Estimates, from a fitted model

# ML-estimated melting point [kelvins]; ML-estimated formation enthalpy [eV per atom]; ML-estimated atomic volume [Å³/atom]; ML-estimated bulk modulus [GPa]
Gd1 Ru1 = 1700 -0.30 20 100
Dy3 Sb2 = 2300 -1.1 27 70
Ga2 Mo1 O5 = 1600 -2.1 10.6 180
F4 Ir1 = 590 -1.5 13.0 32
As2 Cu1 Se6 Sn1 = 740 -0.24 25 30
Ga1 Ni2 = 1300 -0.36 11.6 170
K2 Na1 P1 = 920 -0.42 31 20
Cr1 Cs8 O13 Sn6 = 1100 -1.8 25 25
Al1 Cu1 Se4 Ta1 = 1200 -0.8 22 42
ZrC0.74O0.1316Se0.0084 = 3200 -1.4 13.4 210
Gd6 Mg1 Os2 = 1300 -0.21 26 58
Br1 Cl2 K3 (P21/c) = 960 -2.2 33 17
F4 Na1 Tm1 = 1200 -4.0 12.6 75
Bi1 Cs1 Te2 = 1000 -0.63 40 26
Ni1 Pt1 Sn1 = 1300 -0.40 15.5 170
Ba2 Lu4 O17 Sc3 Tm3 = 2500 -3.8 13.6 150